- AsMgPt$_2$Ni$_2$ (space group Imm2, No. 44): ML-r2SCAN, quasi-harmonic to first order r2SCAN-calculated average linear thermal expansivity at T = 300 K 12.2 ppm/°C
- Sr$_3$In$_2$O$_6$ (space group I4/mmm, No. 139): ML-r2SCAN, quasi-harmonic to first order r2SCAN-calculated average linear thermal expansivity at T = 300 K 12.9 ppm/°C
- Mg$_{16}$FeSi$_4$Pd (space group C2/m, No. 12): ML-r2SCAN, quasi-harmonic to first order r2SCAN-calculated average linear thermal expansivity at T = 300 K 17.5 ppm/°C
- Zr$_4$TiPtN$_5$ (space group Cmmm, No. 65): ML-r2SCAN, quasi-harmonic to first order r2SCAN-calculated average linear thermal expansivity at T = 300 K 7.8 ppm/°C
- LiGaS$_2$ (space group I$\bar{4}$2d, No. 122): ML-DFT (r2SCAN) direction-averaged coefficient of linear thermal expansion (CLTE) at 300 K 10.2 ppm/°C
- Co$_{21}$Te$_2$B$_6$ (space group Fm$\bar{3}$m, No. 225): ML-DFT (r2SCAN) direction-averaged coefficient of linear thermal expansion (CLTE) at 300 K 12.9 ppm/°C
- Sc$_5$Nb$_5$In$_8$Ge$_{12}$ (space group Pmmn, No. 59): ML-DFT (r2SCAN) direction-averaged coefficient of linear thermal expansion (CLTE) at 300 K 12.0 ppm/°C
- HfN (space group Fm-3m): ML-DFT (r2SCAN) direction-averaged coefficient of linear thermal expansion (CLTE) at 300 K 6.7 ppm/°C
- La$_{35}$Ti$_8$Si$_{22}$ (space group Cmmm, No. 65): ML-DFT (r2SCAN) direction-averaged coefficient of linear thermal expansion (CLTE) at 300 K 9.5 ppm/°C
- TaV$_3$ (space group Fm$\bar{3}$m, No. 225): ML-DFT (r2SCAN) direction-averaged coefficient of linear thermal expansion (CLTE) at 300 K 7.9 ppm/°C
- TiFe6Al6 (space group Immm): ML-r2SCAN, quasi-harmonic to first order r2SCAN-calculated average linear thermal expansivity at T = 300 K 10.2 ppm/°C
- HfNi$_2$N$_2$ (space group C2/c, No. 15): ML-r2SCAN, quasi-harmonic to first order r2SCAN-calculated average linear thermal expansivity at T = 300 K 6.8 ppm/°C
- K$_4$Ba$_4$Te$_4$PAu$_3$ (space group R32, No. 155): ML-DFT (r2SCAN) direction-averaged coefficient of linear thermal expansion (CLTE) at 300 K 20.1 ppm/°C
- Ba$_{29}$V$_4$SnMoO$_{42}$ (space group P$\bar{1}$, No. 2): ML-r2SCAN, quasi-harmonic to first order r2SCAN-calculated average linear thermal expansivity at T = 300 K 12.9 ppm/°C
- Si2CrGa (space group F-43m): ML-r2SCAN, quasi-harmonic to first order r2SCAN-calculated average linear thermal expansivity at T = 300 K 11.2 ppm/°C
- Sn (space group Fd-3m): ML-r2SCAN, quasi-harmonic to first order r2SCAN-calculated average linear thermal expansivity at T = 300 K 6.0 ppm/°C
- W$_2$O$_3$S (space group P3m1, No. 156): ML-r2SCAN+rVV10 direction-averaged coefficient of linear thermal expansion (CLTE) at 300 K 5.6 ppm/°C
- BaAgTe$_2$ (space group P2$_1$/c, No. 14): ML-DFT (r2SCAN) direction-averaged coefficient of linear thermal expansion (CLTE) at 300 K 19.8 ppm/°C
- ScTa2B3 (space group Immm): ML-DFT (r2SCAN) direction-averaged coefficient of linear thermal expansion (CLTE) at 300 K 5.5 ppm/°C
- SnTi$_2$N$_3$ (space group P$\bar{3}$m1, No. 164): ML-r2SCAN, quasi-harmonic to first order r2SCAN-calculated average linear thermal expansivity at T = 300 K 11.2 ppm/°C
- BeSiN$_2$ (space group Pna2$_1$, No. 33): ML-DFT (r2SCAN) direction-averaged coefficient of linear thermal expansion (CLTE) at 300 K 3.4 ppm/°C
- Hf$_{16}$VW$_7$ (space group P4/mmm, No. 123): ML-r2SCAN, quasi-harmonic to first order r2SCAN-calculated average linear thermal expansivity at T = 300 K 6.5 ppm/°C
- Sr$_6$GeN$_2$ (space group C2/m, No. 12): ML-r2SCAN+rVV10, quasi-harmonic to first order r2SCAN-calculated average linear thermal expansivity at T = 300 K 13.5 ppm/°C
- Ti$_2$V$_3$N$_5$ (space group C2/m, No. 12): ML-r2SCAN, quasi-harmonic to first order r2SCAN-calculated average linear thermal expansivity at T = 300 K 6.9 ppm/°C